Rough figures, taken from calculations and perturbed at random.

Based on approximate HSE06, the association energy for neutral defects (energy cost of separating the pair) for the Ti–B complex (Ti_Hf–B_Si) in zircon-type HfSiO4 is estimated at about 0.72 eV.
Approximate HSE06 | a copper divacancy (V_Cu–V_Cu) in Cu2O (Pn-3m) (remark: the host may rearrange around v_Cu(0)) | association energy for neutral defects (energy cost of separating the pair) | 0.23 eV
Approximate HSE06 predicts the association energy for neutral defects (energy cost of separating the pair) for P on Si's site next to a vacancy of Si in 3C-SiC (F-43m) (remark: P_Si–v_Si can rearrange into a lower defect; v_Si can rearrange into a lower defect) to be about 1.4 eV.
As for Al on Zr's site next to F on O's site in HfZrO4 (Pc, an ordered alloy), the association energy for neutral defects (energy cost of separating the pair) with approximate HSE06 comes out at about 5.3 eV.
Applied to W on Hf's site next to Zr on Hf's site in monoclinic HfO2 (P21/c), approximate HSE06 gives the association energy for neutral defects (energy cost of separating the pair) as about -0.28 eV.
The value we adopt for the approximate HSE06 association energy for neutral defects (energy cost of separating the pair) of Se on P's site next to Si on In's site in zinc-blende InP (F-43m) is about -0.9 eV.
We consider As on Ga's site next to N on As's site in zinc-blende GaAs (F-43m), for which the approximate HSE06 association energy for neutral defects (energy cost of separating the pair) is about 1.39 eV.
Note that the approximate HSE06 association energy for neutral defects (energy cost of separating the pair) for B on Si's site next to Hf on Si's site in α-quartz SiO2 (P3221) is 0.1 eV.
The association energy for neutral defects (energy cost of separating the pair) that approximate HSE06 assigns to Mg on In's site next to Zn on In's site in zinc-blende InP (F-43m) is about 0.1 eV.
Note on Sn on Ga's site next to Zn on Ga's site in InGaZnO4 (P2/m, an ordered alloy): association energy for neutral defects (energy cost of separating the pair) with approximate HSE06 is about 2.8 eV.
For the B–B complex (B_C–B_C) in cubic diamond (C), we find the approximate HSE06 association energy for neutral defects (energy cost of separating the pair) to be about 2.02 eV.
The short answer is that the approximate HSE06 association energy for neutral defects (energy cost of separating the pair) for the P–As complex (P_Te–As_Te) in CdTe is about 0.43 eV.
Approximate HSE06 association energy for neutral defects (energy cost of separating the pair) for the Hf–Ga complex (Hf_In–Ga_In) in bixbyite In2O3: about 0.67 eV.
